The numbers that follow are not calculations or measurements: all are machine-learned estimates of what the specified method would give. Some random noise has been added.

When carbon on the Si sublattice at the interface between Sn and Si(001) (remark: an idealized interface) is treated with surrogate DFT (r2SCAN), the interfacial segregation energy is about -0.4 eV.
Surrogate DFT (r2SCAN) puts the relaxed film-substrate work of separation for the Mg(0001)/B-terminated MgB₂(0001) (aluminium diboride type) junction incorporating carbon at a dose of 1.1e15 cm^-2 (remark: not checked against measurements) at 1.9 J/m2.
Method: surrogate DFT (r2SCAN); property: energy of segregation (dopant at the optimal interface site minus dopant in the semiconductor); structure: an interstitial hafnium atom at the interface that SiGe(001) forms with Ti₅Si₃ (remark: an idealized interface); value: about -3.6 eV.
Surrogate DFT (r2SCAN) predicts the relaxed film-substrate work of separation for a layer of Tl(0001) on a substrate of ZrO₂(1̄11) (baddeleyite structure) with carbon at a dose of 9.0e14 cm^-2 sandwiched between them (remark: not checked against measurements) to be about 0.48 J/m2.
Next is the Co–W complex (CoSi–WGe) in zinc-blende Si0.5Ge0.5 (ordered alloy structure), where surrogate hybrid DFT (HSE06) puts the binding energy (neutral defects, > 0 is attractive) at 1.26 eV.
The surrogate hybrid DFT (HSE06) number for the attachment energy (one extra neutral interstitial joining a neutral cluster, positive if bound) of interstitial vanadium trapped by a vacancy decorated with four B on adjacent substitutional sites in silicon-I is 3.5 eV.
The short answer is that the surrogate hybrid DFT (HSE06) binding energy (positive if they attract) (between neutral defects) for a Co–Sn defect pair (Co$_\text{i}$–Sn$_\text{Si}$) in zinc blende Si$_{0.5}$Ge$_{0.5}$ (an ordered alloy) is 0.1 eV.
Going by surrogate hybrid DFT (HSE06), the pair binding energy (neutral defects, positive means attraction) for a pair made of Ru substituting for Ge and Ru substituting for Si in zinc blende SiGe (F-43m, chemically ordered alloy) should be 0.51 eV.
Using surrogate DFT (r2SCAN), we find that the film-substrate work of separation (including relaxation, with the impurity remaining on the surface where it is more stable) for a film of Sb(0001) on B-terminated HfB₂(0001) (aluminium diboride type) with 2.9 fluorine atoms per square nanometre at the interface (remark: not checked against measurements) is 0.40 J/m2.
System: substitutional Zr neighboring Au at an interstitial site in Si-I; functional: surrogate hybrid DFT (HSE06); binding energy Eb (positive = bound) for neutral pair from neutral constituents: 2.98 eV.
The surrogate r²SCAN+rVV10 result for the relaxed work of separation of TiO2-terminated SrTiO₃(001) (cubic perovskite type) coated with Co(0001), with hydrogen at an areal density of 5.3 nm^-2 at the boundary (remark: this method failed a lab check: a work of adhesion's change between two substrates) is 0.98 J/m2.
The surrogate DFT (r2SCAN) result for the segregation energy per atom (most stable interface position minus a position inside the semiconductor) of Ti₂In₅ on Si(001) with an interstitial nickel atom at the interface (remark: an idealized interface) is -1.9 eV.
Question: For WO₃(010) (monoclinic tungsten trioxide type) covered first with boron at an areal density of 5.4 nm^-2 and then with Pd(111) (remark: this method failed a lab check: a work of adhesion's change between two substrates), what is the relaxed work of adhesion in surrogate r²SCAN+rVV10? Answer: about 1.5 J/m2.
The surrogate r²SCAN+rVV10 functional places the work of separation (relaxed, with the impurity staying on whichever surface gives the lower energy) for Ag(001)/ZrO₂(001) (tetragonal zirconia structure) with a sheet density of 9.3e14 chlorine atoms per cm² between film and substrate (remark: this method failed a lab check: a work of adhesion's change between two substrates) at 0.28 J/m2.
For the pairing energy for neutral defects (positive if bound) of Co on Si's site next to interstitial B in diamond cubic Si (Fd-3m), surrogate hybrid DFT (HSE06) yields about 3.2 eV.
We consider the H-Se pair (HO–SeO) in cassiterite (SnO2), for which the surrogate hybrid DFT (HSE06) complex binding energy (neutral defects, isolated defects minus complex) is 0.35 eV.
The surrogate hybrid DFT (HSE06) number for the binding energy (positive if they attract) (between neutral defects) of Bi on Zr's site next to interstitial Pt in HfZrO4 (Pc, an ordered alloy) is 1.9 eV.
